A fitted model's guesses (not calculations):

We ran ML-r2SCAN+rVV10 on a-Al33.9Ge3.1La2.4O60.6 (remark: a learned potential made the glass) and found that its Young's modulus (Y) is 144 GPa.

When a-Si24.9P4.1Ca3.4Y1.7O65.9 is calculated with ML-r2SCAN+rVV10 (remark: a learned potential made the glass), the Young's modulus (Y) is 63 GPa.